{"compound": "V₂C/AlGaN₂ (101̄0) contact", "method": "ML-r2SCAN meta-GGA", "interfacial energy per unit area (γ_int) [J/m2]": 1.83}
{"compound": "(101̄4) PtZnO₃ surface", "space_group": "R3̄c", "method": "ML-r2SCAN meta-GGA", "E_surf [J/m2]": 1.58}
{"compound": "monolayer GaS on As(0001)", "method": "ML-r2SCAN+rVV10 with HSE06 band edges", "remark": "this method failed a lab check", "electron Schottky barrier [eV]": 0.76}
{"compound": "InGaAs (In content 81.25%)/In₀.₇₅Al₀.₀₆₂₅Ga₀.₁₈₇₅As₀.₈₇₅Sb₀.₁₂₅ interface grown on InP(001)", "method": "ML-HSE06 + spin-orbit coupling", "remark": "this method failed a lab check", "valence-band offset (In₀.₈₁₂₅Ga₀.₁₈₇₅As minus In₀.₇₅Al₀.₀₆₂₅Ga₀.₁₈₇₅As₀.₈₇₅Sb₀.₁₂₅) [eV]": -0.13}